Surrogate-model predictions

[estimated r2SCAN+rVV10] Cu(100) (Fm-3m)/CrO2(100) (P42/mnm) stack: work of separation W_sep = 1.84 J/m^2
[estimated r2SCAN+rVV10] TiC(100) (Fm-3m)/Sn(100) (I41/amd) stack: work of separation W_sep = 1.54 J/m^2
[estimated r2SCAN+rVV10] In6S7(100) (P21/m)/LaCuOSe(100) (P4/nmm) stack: work of separation W_sep = 1.14 J/m^2
[estimated r2SCAN+rVV10] CrN(100) (Fm-3m)/MgMoN2(10-12) (P63/mmc) stack: work of separation W_sep = 2.04 J/m^2
[estimated r2SCAN+rVV10] As2Se3(010) (P21/c)/GaSb(110) (F-43m) stack: work of separation W_sep = 0.39 J/m^2
[estimated r2SCAN+rVV10] MoP(0001) (P-6m2)/SiSe2(100) (Ibam) stack (remark: this method failed a lab check: work of separation): work of separation W_sep = 2.63 J/m^2
[estimated r2SCAN+rVV10] Ag2O3(010) (Fdd2)/CdCN2(01-12) (R-3m) stack: work of separation W_sep = 1.82 J/m^2
[estimated r2SCAN+rVV10] I-43d Bi4Si3O12(110) on Fm-3m Cs2ZrCl6(110): work of separation W_sep = 0.24 J/m^2
[estimated r2SCAN+rVV10] W(110) (Im-3m)/RbAlF4(100) (P4/mbm) stack (remark: this method failed a lab check: work of separation): work of separation W_sep = 0.55 J/m^2
[estimated r2SCAN+rVV10] Fm-3m DyH2(110) on F-43m InP(110) (remark: this method failed a lab check: work of separation): work of separation W_sep = 1.24 J/m^2
[estimated r2SCAN+rVV10] YAg(110) (Pm-3m)/ZrGe(001) (Pnma) stack: work of separation W_sep = 2.17 J/m^2
[estimated r2SCAN+rVV10] P63/mmc WS2(0001) on I-42d AgInSe2(103): work of separation W_sep = 0.24 J/m^2